Machine-learning estimates, not calculations

## monoclinic hafnium(IV) oxide, interstitial C paired with interstitial Cu (Cᵢ–Cuᵢ)
ML-estimated hybrid DFT (HSE06) results
remark: shallow levels aren't counted
charge-state transition level (1-/2-) referenced to the VBM: 5.08 eV

## monoclinic zirconium(IV) oxide (P2₁/c), In substitutional on Zr paired with a Mo substitutional on Zr (In(Zr)–Mo(Zr))
ML-estimated hybrid DFT (HSE06) results
remark: shallow levels aren't counted
charge-state transition level (0/1-) referenced to the VBM: 3.48 eV